Estimated by a model fitted to DFT

Crystal & Case & Theory & Pair binding energy (In_Hf(-1) + N_i(+1) → In_Hf–N_i(0)) [eV] \\
\hline
monoclinic HfO2 & In on Hf's site next to interstitial N & ML-predicted HSE06 & 0.59 \\